Crystal, Space group, Functional, Bulk modulus [GPa]
Au5In2Pd8V, #87, ML-r2SCAN, 162